Estimates, from a fitted model

ML-estimated highest phonon frequency ω_max [cm⁻¹]
Cu5B3BrO9 [Cm], 1290
Cs₃Tb₄Br₃O₁₅, 793
potassium lithium molybdate, 925
calcium zirconium nitride Ca₄ZrN₄ [P1̄], 654
Sr₂Fe₀.₅₁Ni₀.₄₉TeO₆, 759
Eu3Zn2As4, 215
dysprosium manganese nickel oxide Dy₂MnNiO₆, 646
C₃Dy₂Rh₂, 1032
Ca₂TlClO₃, 610
yttrium silicide YSi₆, 483
BaZnRu2O6, 710
CoH₄Pb₂(BrO₂)₂, 2653
NbIrSe4, 297
cesium scandium nickel iodide Cs₉Sc₆Ni₂I₃₁, 220
magnesium zinc silicide Mg₁.₈₉Zn₀.₁₁Si, 309
H₄InLi [P2₁/c], 1881
CuY2NiO5, 690
intermetallic Zn₀.₃₂Mg₀.₆₈, 283
sodium cadmium tin telluride Na₂CdSnTe₄, 208
ordered Sn₂.₂₅Ge₀.₇₅N₄, 818
intermetallic Er₅Al₄, 309
RbBrCl₆, 412
KCl₀.₇₂Br₀.₂₈, 155
Rb2Ni3O4, 676